MgNb10Cu7 in C2/m, (001) surface by an ML model of the study of adsorption in HSE06+D4 (starting from r²SCAN's structures) -> adsorption energy of CO by HSE06+D4 -1.3 eV
TlSbP<sub>2</sub>Se<sub>6</sub> in P2<sub>1</sub>, no. 4 by ML-r²SCAN+rVV10 -> predicted band gap 1.6 eV
LaCu<sub>3</sub>(OH)<sub>6</sub>F<sub>3</sub> in I-4, no. 82 by ML-r2SCAN (remark: without LO-TO splitting) -> highest zone-center phonon 3510 cm-1
Sc<sub>3</sub>U<sub>2</sub>Cu<sub>8</sub>Ni<sub>12</sub>Pd<sub>15</sub> in I4/mmm, no. 139 by ML-r2SCAN -> plasma frequency 2.8 eV
CaY<sub>2</sub>O<sub>4</sub> in Fd-3m, no. 227 by ML-HSE06 -> electronic permittivity 3.3
MoSSe monolayer (Se side down) supported on IrO<sub>2</sub>(110) by ML-r²SCAN+rVV10 with HSE06 band edges (remark: this method failed a lab check) -> electron barrier 1.7 eV
Cu25Al7 in Fm-3m by ML-r2SCAN (remark: without LO-TO splitting) -> highest zone-center phonon 332 cm-1
AlGaN<sub>2</sub>(10-10) with a ScNi<sub>2</sub>Ga overlayer by ML-r2SCAN -> interface energy 0.3 J/m²